{"formula": "ScNi2 on β-Ga2O3(001)", "xc": "ML-r2SCAN with HSE06 band edges", "remark": "this method failed a lab check", "n-type Schottky barrier [eV]": -0.03}
{"formula": "HfNi2Ga on AlGaN2(0001)", "xc": "ML-r2SCAN with HSE06 band edges", "remark": "this method failed a lab check", "n-type Schottky barrier [eV]": 1.20}
{"formula": "VSn2/6H-SiC(0001) contact", "xc": "ML-r2SCAN with HSE06 band edges", "remark": "this method failed a lab check", "n-type Schottky barrier [eV]": 0.79}
{"formula": "TaIr/AlGaN2(000-1) contact", "xc": "ML-r2SCAN with HSE06 band edges", "remark": "this method failed a lab check", "n-type Schottky barrier [eV]": 1.67}
{"formula": "MoB/4H-SiC(0001) contact", "xc": "ML-r2SCAN with HSE06 band edges", "remark": "this method failed a lab check", "n-type Schottky barrier [eV]": 1.26}
{"formula": "WP2 on Si(001)", "xc": "ML-r2SCAN with HSE06 band edges", "remark": "this method failed a lab check", "n-type Schottky barrier [eV]": 0.49}
{"formula": "ErSi on GaN(0001)", "xc": "ML-r2SCAN with HSE06 band edges", "remark": "this method failed a lab check; 4f levels left out", "n-type Schottky barrier [eV]": 0.62}
{"formula": "Sc3RuC4 on AlP(110)", "xc": "ML-r2SCAN with HSE06 band edges", "remark": "this method failed a lab check", "n-type Schottky barrier [eV]": 0.48}
{"formula": "ZrB2/GaN(10-10) contact", "xc": "ML-r2SCAN with HSE06 band edges", "remark": "this method failed a lab check", "n-type Schottky barrier [eV]": 0.86}
{"formula": "Sc3FeC4/CdS(10-10) contact", "xc": "ML-r2SCAN with HSE06 band edges", "remark": "this method failed a lab check", "n-type Schottky barrier [eV]": 0.03}
{"formula": "TiSi on c-BN(001)", "xc": "ML-r2SCAN with HSE06 band edges", "remark": "this method failed a lab check", "n-type Schottky barrier [eV]": 3.16}
{"formula": "TiNi2Ga/AlN(000-1) contact", "xc": "ML-r2SCAN with HSE06 band edges", "remark": "this method failed a lab check", "n-type Schottky barrier [eV]": 2.24}